Estimates, from a fitted model

compound | ML-estimated band gap [eV]
LiFeTe<sub>2</sub>O<sub>6</sub>: 2.62
Rb<sub>5</sub>Pr<sub>3</sub>Se<sub>7</sub>: 2.41
Gd<sub>3</sub>Se<sub>2</sub>NO<sub>11</sub>: 4.37
NaSiSe: 2.08
Ag<sub>0.1</sub>Na<sub>0.9</sub>MgAs: 1.41
Sc<sub>0.8</sub>Fe<sub>0.2</sub>AlO<sub>3</sub>: 3.58
MgAsSe<sub>3</sub>: 1.92
KBiBr<sub>4</sub>O<sub>12</sub>: 3.97
Sn<sub>0.07</sub>Ge<sub>0.93</sub>: 0.54
Cs6Sm21S34Cl: 2.34
EuBiW1.56Mo0.44O9: 3.43
Ca<sub>3</sub>Pd<sub>2</sub>(ClO<sub>2</sub>)<sub>2</sub>: 1.20
Fe<sub>0.7</sub>Mn<sub>0.3</sub>Cl<sub>2</sub>: 3.79
KBe<sub>4</sub>P<sub>3</sub>: 1.75
Hg<sub>0.99</sub>Sn<sub>0.01</sub>Cr<sub>2</sub>O<sub>4</sub>: 2.14
K2.89Sb0.8Se0.11: 1.15
ZnInBO<sub>4</sub>: 3.74
SiPb<sub>0.25</sub>Sr<sub>0.75</sub>O<sub>3</sub>: 4.81
Sr3La0.15CrIn0.85O6: 2.77
Sb<sub>2</sub>S<sub>2.71</sub>Se<sub>0.29</sub>: 1.53
YbFe<sub>2</sub>Ge<sub>2</sub>AuO<sub>9</sub>: 2.28
Sr<sub>0.41</sub>Ca<sub>0.59</sub>RuO<sub>3</sub>: 0.44
Ba<sub>3</sub>Ge<sub>0.9</sub>Bi<sub>2.1</sub>Se<sub>8</sub>: 0.89
tetragonal GeBiSe<sub>2</sub>F (P4/nmm): 1.07
K3B3Se10: 2.39
ZnGeSe<sub>3</sub>: 2.14
ordered Mg<sub>0.25</sub>Zn<sub>0.25</sub>Cd<sub>0.5</sub>Te: 2.05
Sr<sub>0.2</sub>Zn<sub>0.8</sub>Ge<sub>2</sub>O<sub>5</sub>: 4.58
In<sub>2</sub>Pb<sub>2</sub>S<sub>2</sub>Se<sub>3</sub>: 1.22
Li<sub>0.25</sub>Ag<sub>0.75</sub>In<sub>2</sub>NaSe<sub>4</sub>: 1.76
CsAl<sub>5</sub>Cd<sub>4</sub>Te<sub>12</sub>: 2.24
C<sub>5</sub>H<sub>8</sub>K<sub>6</sub>O<sub>13</sub>Os<sub>2</sub>: 3.59